* K<sub>6</sub>MgBr<sub>8</sub> (Fm-3m): ML-r2SCAN+rVV10 zero point energy 19.5 meV/atom
* Na<sub>2</sub>(H<sub>6</sub>WO<sub>6</sub>)(SeO<sub>4</sub>) (C2/c): ML-DFT-r2SCAN zero point energy 140 meV/atom
* K2LiLuCl6 (Fm-3m): ML-r2SCAN+rVV10 zero point energy 25.7 meV/atom
* Rb2Cu2GeS4 (P2/c): ML-DFT-r2SCAN zero point energy 30.2 meV/atom
* CsBiMo2O8 (P-3): ML-DFT-r2SCAN zero point energy 59.5 meV/atom
* Ti<sub>3</sub>Zn<sub>3</sub>C (Fd-3m): ML-DFT-r2SCAN zero point energy 45.9 meV/atom
* MnGe<sub>2</sub>Pt<sub>9</sub>O<sub>24</sub> (P6<sub>3</sub>mc): ML-DFT-r2SCAN zero point energy 77 meV/atom
* CaZn<sub>2</sub>Cr<sub>2</sub>S<sub>6</sub> (P1): ML-DFT-r2SCAN zero point energy 41.3 meV/atom
* Rb<sub>2</sub>AgTlF<sub>6</sub> (Fm-3m): ML-DFT-r2SCAN zero point energy 27.9 meV/atom
* YbSi<sub>3</sub> (Pm-3m): ML-DFT-r2SCAN zero point energy 38.2 meV/atom
* GeTi<sub>4</sub>(PO<sub>4</sub>)<sub>6</sub> (P-1): ML-r2SCAN+U zero point energy 94 meV/atom
* Mn5S4 (I4/m): ML-DFT-r2SCAN zero point energy 35.4 meV/atom